According to ML-r²SCAN, Nb2Se3S3 [Pm, No. 6] has an electronic permittivity of 9.5.
According to ML-HSE, KNaGaSbO5 [P-1, No. 2] has an electronic permittivity of 2.91.
According to ML-r²SCAN, C4H9O3ReS [P212121, No. 19] has an electronic permittivity by r2SCAN of 2.97.
According to ML-r²SCAN+rVV10 and PBEsol, BaGdLiSe3 [Cmcm] has an electronic permittivity of 6.33.
At the ML-r²SCAN and r²SCAN+rVV10 level, RaCuSbS4 [I-4, No. 82] shows an electronic permittivity of 6.47.
At the ML-HSE level, Na3TmCu2S4 [P-1, No. 2] shows an electronic permittivity of 4.96.
According to ML-r²SCAN+U and HSE06, NdMnTeO6 [C2/c, No. 15] has an electronic permittivity of 3.90.
At the ML-HSE level, NiTeO3 (nickel(II) tellurite) [Pnma, No. 62] shows an electronic permittivity of 5.05.
According to ML-r²SCAN, CaMg3Zr4O12 [R3, No. 146] has an electronic permittivity by r2SCAN of 3.98.
At the ML-r²SCAN and r²SCAN+rVV10 level, Sr3HgSe4 [Cmmm] shows an electronic permittivity of 6.13.
According to ML-r²SCAN+U and HSE06, SrVO(PO4) [C2/c, No. 15] has an electronic permittivity of 3.66.
At the ML-r²SCAN level, Cd6GePt2O12 [R32, No. 155] shows an electronic permittivity of 5.41.
At the ML-r²SCAN level, KYPdO3 [C2/m] shows an electronic permittivity of 4.79.
According to ML-r²SCAN, RbC4O3N2H4I [P21/c, No. 14] has an electronic permittivity of 2.70.
At the ML-r²SCANh level, FrLaAl6Si2S8 [I-4m2, No. 119] shows an electronic permittivity of 5.70.
According to ML-HSEsol, Be3CdS4 [R-3m, No. 166] has an electronic permittivity of 5.31.
At the ML-r²SCAN+U and HSE06 level, C3H8MgN2O6 [P212121, No. 19] shows an electronic permittivity of 2.28.
At the ML-r²SCAN level, RbNaMgP2O7 [Pna21, No. 33] shows an electronic permittivity of 2.26.
At the ML-HSE level, Ra2MnTeO6 [Fm-3m] shows an electronic permittivity of 4.10.
At the ML-r²SCAN and HSE06 level, CuHVO4 [R-3] shows an electronic permittivity of 3.63.
At the ML-HSE level, Cr3BO6 [C2, No. 5] shows an electronic permittivity of 4.55.
At the ML-HSE level, InGeSiP [Cc, No. 9] shows an electronic permittivity of 11.9.
At the ML-r²SCAN level, YLuIn2O6 [R3, No. 146] shows an electronic permittivity of 4.13.
According to ML-r²SCAN, RbTlO2 [C2/c, No. 15] has an electronic permittivity of 4.33.
According to ML-HSE, MnCu2P3O9 [P21] has an electronic permittivity of 2.89.
At the ML-HSE level, IrPS4 [C2/m, No. 12] shows an electronic permittivity of 8.3.
According to ML-HSE, BaDy2Te4 [Pnma] has an electronic permittivity of 7.31.
At the ML-HSE level, FeTh2Se5 [C2/c, No. 15] shows an electronic permittivity of 8.9.
According to ML-r²SCAN and r²SCAN+rVV10, La3Ga2Se7 [P21, No. 4] has an electronic permittivity of 7.59.
At the ML-r²SCAN level, TaAg3Sb2O9 [Ama2, No. 40] shows an electronic permittivity by r2SCAN of 4.86.
At the ML-r²SCAN level, LiSbS2 [Fd-3m, No. 227] shows an electronic permittivity by r2SCAN of 9.7.
According to ML-r²SCAN, Rb2TlNpO6 [I4/mmm, No. 139] has an electronic permittivity of 4.58.